# Output of a DFT surrogate for possibly hypothetical materials

| Crystal | Symmetry | Case | Functional | Remark | Result |
|---|---|---|---|---|---|
| In3RhZr4 | P4/mmm | - | ML-DFT (r2SCAN) | - | lowest-energy plasmon 13.7 eV |
| As2C2NbY3 | P3m1 | - | ML-DFT (r2SCAN) | - | elastic stiffness C13 78 GPa |
| ordered In0.25Ga0.75P | P-43m | neutral vacant P site, P-rich | ML-DFT (r2SCAN) | - | ΔM_tot 0.98 μ_B |
| AcBe2Sr6 | C2/m | - | ML-DFT (r2SCAN) | - | ρ0λ along the best axis 30.4 ×10⁻¹⁶ Ω m² |
| Ag4Ga3SnY2 | P-42m | - | ML-DFT (r2SCAN) | - | R(450 nm) 46.9 % |
| Co2ZnPb | Fm-3m | - | ML-DFT (r2SCAN) | - | Debye characteristic temperature 268 K |
| SrZn2O3 | Cmc21 | - | ML-DFT (r2SCAN) | - | E_coh (SOC) 4.29 eV/atom |
| CeO6RaTi2 | I-42m | - | ML-r²SCAN+U | - | spin polarisation of the current 100 % |
| C2CoCrTi2 | Aem2 | - | ML-DFT (r2SCAN) | - | bulk modulus 220 GPa |
| HIn2S6Ta3 | P-3c1 | - | ML-r²SCAN+rVV10 | - | ρ·λ 36.4 ×10⁻¹⁶ Ω m² |
| CrFe5Sb | P4/mmm | - | ML-DFT (r2SCAN) | - | bulk modulus 105 GPa |
| cubic Gd2O3 (110) on rhombohedral InSe (0001) | - | - | ML-r²SCAN+rVV10 | - | interface dipole (ID) -0.29 eV |
| Ca2YNi3As4Au4 | I-42m | - | ML-DFT (r2SCAN) | - | predicted band gap with SOC 0.00 eV |
| orthorhombic RuP2 (101) with a hexagonal WS2 (0001) overlayer | - | - | ML-r²SCAN+rVV10 with HSE06 band edges | - | conduction band offset (WS2 relative to RuP2) 0.24 eV |
| AgBe2AlTe4 | I-42m | (112) surface, from the bulk band edges | ML-hybrid DFT (HSE06) | - | electron affinity (EA) 3.26 eV |
| F2Zn | P-62m | - | ML-r²SCAN shifted to the HSE06 gap | - | α at 589 nm (direct transitions only) 0.0 per μm |
| CaMnO7P2 | P21/c | - | ML-r²SCAN+U | - | bandwidth of spin-wave excitations 0.94 meV |
| O4SiZn2 | I-42d | Co at the Zn position, defect formation energy minimized over growth conditions | ML-r²SCAN with HSE06 band edges | further charges may be stable | formation energy in the +2 charge state with the Fermi level at the valence band maximum -1.99 eV |
| Cu3NiSn4Zr2 | I4mm | - | ML-DFT (r2SCAN) | - | real part of the dielectric function at 633 nm 0.1 |
| MnNa2Se4Si | P1 | - | ML-r²SCAN shifted to the HSE06 gap | - | Abbe number 13.2 |
| CoCuGa2La | P4/nmm | - | ML-DFT (r2SCAN) | - | mean sound velocity vm 2.50 km/s |
| As4AtO6Rb | P6/mmm | - | ML-r²SCAN with spin–orbit coupling | - | spin-splitting coefficient αVB 0.0000 eV Å |
| Ga4IrPdSc2 | Amm2 | - | ML-DFT (r2SCAN) | - | ρλ along the worst axis 17.9 ×10⁻¹⁶ Ω m² |
| As5Fe5GeTe8 | P-1 | - | ML-DFT (r2SCAN) | - | minimum Drude plasma frequency over polarization directions 1.05 eV |